## Rb8Mo(PF6)7F6(110) slab (No. 2)
ML-r2SCAN results
surface energy: 0.10 J/m2